Within ML-r2SCAN, HfSn deposited on AlGaSb2 (001) is found to have an interface energy of 0.52 J/m². A neutral N vacancy defect in GaV4SiN2 [P-6m2] (N-rich) was studied in ML-r2SCAN, where its defect formation energy equals 2.63 eV. the ZnAl2Te4 (100)/RuSe2 (100) heterointerface was studied in ML-r²SCAN+rVV10 with HSE06 band edges, where its valence offset (film less substrate) equals 0.16 eV. the Zr5BaP6(10-10) surface [P-3m1] was studied in ML-r2SCAN, where its surface energy equals 1.10 J/m2. Within an ML model of a learned potential, melt-quenched amorphous Te0.38Si0.23S0.23Ge0.16 is found to have a density of 3.65 g/cm³. amorphous Zr52Ge30Ba18 oxide was studied in ML-r²SCAN with HSE06's shift (remark: a learned potential made the glass; this method failed a lab check), where its estimated Tauc gap equals 5.28 eV. Within ML-r2SCAN, W2ScZrB8 [Pmc21] is found to have an energy of formation of -0.67 eV/atom. Within ML-r²SCAN+rVV10, Im-3m Na(100) on Cmcm Hf3AlN(001), fit 2 (remark: this method failed a lab check) is found to have a work of separation of 1.05 J/m². Ga2AuCa5 [Pbam] was studied in ML-r2SCAN, where its energy of formation equals -0.48 eV/atom. CsAsSe3 [P21] (at 300 K) was studied in ML-r²SCAN+rVV10, where its isotopically pure lattice thermal conductivity equals 0.43 W/(m K). Within ML-HSE06, BiPbNaS3 [P21/m] is found to have an electronic permittivity of 8.7. Cd0.5Mg0.5S0.625Te0.375/AlAsSb (87.5% Sb) on a (001) GaSb substrate was studied in ML-HSE06 with spin–orbit coupling (remark: this method failed a lab check), where its electron barrier from the first layer into the second equals 0.68 eV. A neutral Nb vacancy defect in NbP4S10Cl5 [P-1] (Nb-rich) was studied in ML-r²SCAN+rVV10, where its defect formation energy equals 7.04 eV. Within ML-r2SCAN, ZnBi2PtBa6 [R3] is found to have a shear modulus of 9.7 GPa. Within ML-r²SCAN with HSE06's shift, melt-quenched amorphous Ge0.51Te0.37Se0.12 (remark: a learned potential made the glass; this method failed a lab check) is found to have an estimated Tauc gap of 0.41 eV. Within an ML model of the study of adsorption in HSE06 (starting from r²SCAN's structures), the (331) surface of HfC [Fm-3m] is found to have an adsorption energy of H by HSE06 of -1.03 eV. PdSn deposited on AlGaAs2 (001) was studied in ML-r²SCAN with HSE06 band edges (remark: this method failed a lab check), where its electron barrier equals 0.99 eV. Within ML-r2SCAN, the HfOs2Ge(1 1 1) surface [Fm-3m] is found to have a work function of 4.34 eV. the SnTiZr3(1 1 -1) surface [P21/c] was studied in ML-r2SCAN, where its surface energy equals 1.65 J/m2. The (010) surface of Mg3CrN4 [Pmn21] (from the bulk band edges) was studied in ML-HSE06, where its ionization energy equals 5.13 eV. Within ML-r²SCAN+rVV10, the dilute limit of Ag doping in tellurium (Te) [R-3m] is found to have a heat of solution from its element of 0.16 eV. Cu (001) on a La-terminated X1 oxyorthosilicate-structured La2SiO5 (010) substrate was studied in ML-r²SCAN+rVV10 (remark: this method failed a lab check), where its work of separation equals 0.94 J/m². Rh (111) on a C (110) (diamond type) substrate was studied in ML-r²SCAN+rVV10 with HSE06 band edges, where its electron barrier equals 4.16 eV. Tb2O2Te (101) covered by RuAl (100) was studied in ML-r²SCAN+rVV10 (remark: this method failed a lab check), where its work of separation equals 2.23 J/m². HgNa2O2 [I4/mmm] was studied in ML-HSE06, where its estimated band gap equals 2.98 eV. an InTe (100) contact to SiO2 (001) [P41212] was studied in ML-r²SCAN+rVV10 with HSE06 band edges (remark: this method failed a lab check), where its electron barrier equals 3.29 eV. Within ML-r2SCAN, TiAg2Al2 [Cmmm] is found to have an energy of formation of -0.18 eV/atom. amorphous Sb53Al37Sr10 oxynitride with 6% N was studied in ML-r2SCAN (remark: a learned potential made the glass), where its formation energy equals -2.28 eV/atom. Ga2Zn2CaY [P-3m1] was studied in ML-r2SCAN, where its shear modulus equals 50 GPa. Within ML-r2SCAN, the (0 1 0) facet of rhodium diphosphide (RhP2) [C2/c] is found to have a surface energy of 1.56 J/m2. Sn2In5Nb3Se8 [C2/c] was studied in ML-PBEsol, where its energy of formation equals -0.56 eV/atom. Ni2Ga3 deposited on 4H-SiC (000-1) was studied in ML-r2SCAN, where its interface energy equals 1.87 J/m².